Learned estimates of DFT results (not calculations).

formula & space group & theory & result \\
\hline
W$_4$Au$_3$Sn & I4/mmm & ML-r2SCAN & plasma frequency ω$_p$ 4.26 eV \\
Ca$_2$Au$_7$InP$_3$ & I-4m2 & ML-r2SCAN & plasma frequency ω$_p$ 3.39 eV \\
Sc$_7$Au$_2$In & I4/mmm & an ML model of the bands' velocities (r2SCAN, with PBEsol's spin-orbit correction) & ħω_p (r²SCAN) 1.86 eV \\
MgNb$_3$Ti$_8$ & R3m & ML-r2SCAN & plasma frequency ω$_p$ 2.34 eV \\
PrPdSn & P-62m & ML-r2SCAN & plasma frequency ω$_p$ 2.50 eV \\
Sr3MgPt8 & R3m & ML-r2SCAN & plasma frequency ω$_p$ 4.18 eV \\
PaPt$_2$Ge$_2$ & P4/nmm & ML-r2SCAN & plasma frequency ω$_p$ 3.39 eV \\
BaNi$_2$GaSn & I4mm & ML-r2SCAN & plasma frequency ω$_p$ 4.08 eV \\
Ba$_4$Co$_4$Ga & C2/m & ML-r2SCAN & plasma frequency ω$_p$ 1.63 eV \\
NaSc6AgSe8 & P31m & ML-r2SCAN+rVV10 & plasma frequency ω$_p$ 2.21 eV \\
Mg6Ga22Ni2Ir14Au7 & P21 & ML-r2SCAN & plasma frequency ω$_p$ 2.80 eV \\
NaU$_2$Hf$_4$P$_7$ & P6$_3$/mmc & ML-r2SCAN & plasma frequency ω$_p$ 2.38 eV \\
Hf$_2$Fe$_5$SiAl$_2$ & P4/mbm & ML-r2SCAN & plasma frequency ω$_p$ 2.06 eV \\
Li$_2$Al$_{15}$Bi$_9$P$_{12}$ & Cm & ML-r2SCAN+rVV10 & plasma frequency ω$_p$ 2.07 eV \\
NpSn$_3$As$_5$ & I4$_1$md & ML-r2SCAN & plasma frequency ω$_p$ 2.14 eV \\
Sr$_3$Mg$_3$Zn$_4$Pb$_3$ & C2/m & ML-r2SCAN & plasma frequency ω$_p$ 3.02 eV \\